# Approximate values from a learned model for materials that may not exist (not simulated directly)

ZnInPSe [#160] by ML-DFT-r2SCAN => isotopically pure average lattice thermal conductivity at 300 K (r2SCAN, BTE) 14.8 W/(m·K)
TlCuBiSbS$_{4}$ [#11] by ML-r2SCAN+rVV10 => isotopically pure average lattice thermal conductivity at 300 K (r2SCAN, BTE) 0.79 W/(m·K)
magnetoplumbite-type CaAl$_{12}$O$_{19}$, at a temperature of 300 K by ML-DFT-r2SCAN => isotopically pure lattice thermal conductivity 5.2 W/(m·K)
Sr2SiP2 [Pmn21], at 300 K by ML-r2SCAN+rVV10 => isotopically pure lattice thermal conductivity 3.8 W/(m·K)
BaCa$_{4}$P$_{8}$ [#12], at a temperature of 300 K by ML-DFT-r2SCAN => isotopically pure lattice thermal conductivity 3.6 W/(m·K)
Sr$_{2}$SiF$_{8}$ [#12], at a temperature of 300 K by ML-DFT-r2SCAN => isotopically pure lattice thermal conductivity 2.29 W/(m·K)
ordered MgSe$_{0.75}$S$_{0.25}$ [#25] by ML-r2SCAN+rVV10 => isotopically pure average lattice thermal conductivity at 300 K (r2SCAN, BTE) 16.8 W/(m·K)
LuCuZrS$_{4}$ [#74], temperature: 300 by ML-DFT-r2SCAN => isotopically pure average lattice thermal conductivity at 300 K (r2SCAN, BTE) 3.6 W/(m·K)